At the ML-r2SCAN+rVV10 with HSE06 band edges level, the Fm-3m CaO(100)/F-43m ScAuSn(110) heterointerface shows an E_v(film) - E_v(substrate) of -3.57 eV.
According to ML-r2SCAN+rVV10 with HSE06 band edges, the Pnma YScO3(100)/F-43m InP(110) heterointerface has an E_v(film) - E_v(substrate) of -2.39 eV.
According to ML-r2SCAN+rVV10 with HSE06 band edges, the P4mm PbTiO3(210)/Ama2 Sr2SnS4(100) heterointerface has an E_v(film) - E_v(substrate) of 0.45 eV.
At the ML-r2SCAN+rVV10 with HSE06 band edges level, Fm-3m SrCl2(110) on R-3m RbHoSe2(0001) (remark: 4f levels left out) shows an E_v(film) - E_v(substrate) of -3.95 eV.
At the ML-r2SCAN+rVV10 with HSE06 band edges level, the Fm-3m SrF2(110)/Fd-3m ZnAl2S4(100) heterointerface shows an E_v(film) - E_v(substrate) of -3.23 eV.
At the ML-r2SCAN+rVV10 with HSE06 band edges level, the Fm-3m SrF2(110)/Fm-3m GeTe(100) heterointerface, fit 2 shows an E_v(film) - E_v(substrate) of -5.13 eV.
At the ML-r2SCAN+rVV10 with HSE06 band edges level, Fm-3m BaTe(100) on Fm-3m NaCl(100) shows an E_v(film) - E_v(substrate) of 3.36 eV.
According to ML-r2SCAN+rVV10 with HSE06 band edges, the Fm-3m LaN(100)/I-42m Cu2ZnSiTe4(001) heterointerface has an E_v(film) - E_v(substrate) of -0.24 eV.
At the ML-r2SCAN+rVV10 with HSE06 band edges level, the Fm-3m MgS(100)/Fm-3m MgO(100) heterointerface shows an E_v(film) - E_v(substrate) of 1.21 eV.
According to ML-r2SCAN+rVV10 with HSE06 band edges, Immm LiC(011) on Pnma GeSe(100) has an E_v(film) - E_v(substrate) of -1.85 eV.
According to ML-r2SCAN+rVV10 with HSE06 band edges, the Pm-3m CsPbBr3(110)/Pnma NdRhO3(100) heterointerface (remark: 4f levels left out) has an E_v(film) - E_v(substrate) of 0.70 eV.
According to ML-r2SCAN+rVV10 with HSE06 band edges, the F-43m InP(110)/Pm-3m CsHgF3(100) heterointerface has an E_v(film) - E_v(substrate) of 1.49 eV.
At the ML-r2SCAN+rVV10 with HSE06 band edges level, P-4m2 CdZnTe2(100) [zincblende (110)] on I-43d Bi4Si3O12(110) shows an E_v(film) - E_v(substrate) of 2.30 eV.
According to ML-r2SCAN+rVV10 with HSE06 band edges, the R-3m Ba2NF(0001)/Pm-3m KMnF3(111) heterointerface, fit 2 has an E_v(film) - E_v(substrate) of 2.62 eV.
According to ML-r2SCAN+rVV10 with HSE06 band edges, the Fm-3m CaO(100)/R-3c TeO3(01-12) heterointerface has an E_v(film) - E_v(substrate) of 2.33 eV.
According to ML-r2SCAN+rVV10 with HSE06 band edges, the R-3m CdCl2(0001)/Pm-3m CsPbBr3(100) heterointerface has an E_v(film) - E_v(substrate) of -4.00 eV.
At the ML-r2SCAN+rVV10 with HSE06 band edges level, the Pn-3m SiC2N4(100)/Fm-3m LaP(100) heterointerface shows an E_v(film) - E_v(substrate) of -2.45 eV.
According to ML-r2SCAN+rVV10 with HSE06 band edges, the P4/nmm BiOF(001)/F-43m GaAs(100) heterointerface, fit 2 has an E_v(film) - E_v(substrate) of -3.79 eV.
According to ML-r2SCAN+rVV10 with HSE06 band edges, the Pm-3m CsBr(110)/Fm-3m BaF2(110) heterointerface, fit 2 has an E_v(film) - E_v(substrate) of 2.74 eV.
At the ML-r2SCAN+rVV10 with HSE06 band edges level, the Fm-3m LiCl(100)/P63mc CdSe(10-10) heterointerface shows an E_v(film) - E_v(substrate) of -2.13 eV.
At the ML-r2SCAN+rVV10 with HSE06 band edges level, the P42/mnm MgF2(100)/P4mm BaTiO3(110) heterointerface shows an E_v(film) - E_v(substrate) of -3.29 eV.
At the ML-r2SCAN+rVV10 with HSE06 band edges level, the P-421m BaS3(100)/Fm-3m CaSe(100) heterointerface shows an E_v(film) - E_v(substrate) of -0.46 eV.
At the ML-r2SCAN+rVV10 with HSE06 band edges level, the Pnnm RuSb2(101)/I41/amd HfSiO4(100) heterointerface shows an E_v(film) - E_v(substrate) of 4.31 eV.
At the ML-r2SCAN+rVV10 with HSE06 band edges level, the I4/mmm K2HgO2(101)/F-43m BP(100) heterointerface shows an E_v(film) - E_v(substrate) of -1.09 eV.
According to ML-r2SCAN+rVV10 with HSE06 band edges, the R-3m RbPrSe2(0001)/I-42d CuGaSe2(110) heterointerface (remark: 4f levels left out) has an E_v(film) - E_v(substrate) of 1.27 eV.
According to ML-r2SCAN+rVV10 with HSE06 band edges, the Pna21 BiInO3(100)/P2/c ScNbO4(110) heterointerface has an E_v(film) - E_v(substrate) of 0.95 eV.
At the ML-r2SCAN+rVV10 with HSE06 band edges level, the P4/nmm BiOBr(001)/Fd-3m C(111) heterointerface shows an E_v(film) - E_v(substrate) of -0.74 eV.
At the ML-r2SCAN+rVV10 with HSE06 band edges level, the Fm-3m BaF2(110)/Fd-3m Si(100) heterointerface, fit 2 shows an E_v(film) - E_v(substrate) of -5.51 eV.
According to ML-r2SCAN+rVV10 with HSE06 band edges, the R-3 La4Ti3O12(0001)/Fm-3m ZrO2(110) heterointerface has an E_v(film) - E_v(substrate) of -0.72 eV.
At the ML-r2SCAN+rVV10 with HSE06 band edges level, P21/m Bi2In4S9(101) on R-3m CdCl2(0001) shows an E_v(film) - E_v(substrate) of 3.04 eV.
At the ML-r2SCAN+rVV10 with HSE06 band edges level, the Pnma MoO3(100)/P-43m Cu3TaSe4(110) heterointerface shows an E_v(film) - E_v(substrate) of -2.52 eV.
At the ML-r2SCAN+rVV10 with HSE06 band edges level, the Pmc21 AlInN2(110) [wurtzite (10-10)]/P-3m1 CaZn2As2(0001) heterointerface shows an E_v(film) - E_v(substrate) of -1.80 eV.